Estimated by a model fitted to DFT

Calculations on a film of TaS₂ (0001) on B₆P (0001) with surrogate r2SCAN+rVV10 (remark: this method failed a lab check: work of separation) yield an interfacial work of separation of 2.1 J/m^2. With surrogate r2SCAN+rVV10, we obtain for Pnma PtSi(011) on Pnma IrGe(001) an interfacial work of separation of 3.4 J/m^2. Calculations on a film of KNdS₂ (101̄4) on SiS₂ (010) with surrogate r2SCAN+rVV10 yield an interfacial work of separation of 0.2 J/m^2. With surrogate r2SCAN+rVV10, we obtain for a film of Co₂B (101) on Ni (110) an interfacial work of separation of 3.5 J/m^2. With surrogate r2SCAN+rVV10, we obtain for a film of HoHg (110) on AgAlSe₂ (101) (remark: this method failed a lab check: work of separation) an interfacial work of separation of 1.7 J/m^2. With surrogate r2SCAN+rVV10, we obtain for a film of SrTiO₃ (110) on CoF₂ (100) an interfacial work of separation of 1.9 J/m^2. Calculations on a film of RbAu (110) on CdSnP₂ (100) with surrogate r2SCAN+rVV10 yield an interfacial work of separation of 0.9 J/m^2. Calculations on Pbcn V2C(110) on Cmc21 Si2N2O(110) with surrogate r2SCAN+rVV10 (remark: this method failed a lab check: work of separation) yield an interfacial work of separation of 3.3 J/m^2. With surrogate r2SCAN+rVV10, we obtain for Fm-3m Li3Sb(100) on R-3c AlF3(10-11) an interfacial work of separation of 1 J/m^2. With surrogate r2SCAN+rVV10, we obtain for C2/m Ni3Sn4(001) on Pm-3m TlCl(110) (remark: this method failed a lab check: work of separation) an interfacial work of separation of 0.6 J/m^2. Calculations on CuZn (110) on top of PtSi (210) with surrogate r2SCAN+rVV10 (remark: this method has passed no lab check, and failed one on pairs that react) yield an interfacial work of separation of 2.4 J/m^2. With surrogate r2SCAN+rVV10, we obtain for Fm-3m Ag(100) on P63mc MgTe(10-10) (remark: this method failed a lab check: work of separation) an interfacial work of separation of 0.9 J/m^2. With surrogate r2SCAN+rVV10, we obtain for a film of Ru (101̄0) on HfGeTe₄ (010) (remark: this method failed a lab check: work of separation) an interfacial work of separation of 1.9 J/m^2. With surrogate r2SCAN+rVV10, we obtain for a film of Ti₃B₄ (001) on V₃B₂ (110) an interfacial work of separation of 4 J/m^2. With surrogate r2SCAN+rVV10, we obtain for a film of NdPt₂ (100) on TaRu (110) an interfacial work of separation of 4 J/m^2. With surrogate r2SCAN+rVV10, we obtain for a film of PtSn (101̄1) on PbTe (111) (remark: this method failed a lab check: work of separation) an interfacial work of separation of 1.1 J/m^2.